Crystal; Symmetry; Case; Theory; Work function Φ [eV]
trigonal BaScPt2Ga2; P-3m1, no. 164; (10-11) facet; ML-DFT (r2SCAN); 3.05
Ti2Hf3Zn; P63/mmc; (21-30) surface; ML-DFT (r2SCAN); 3.70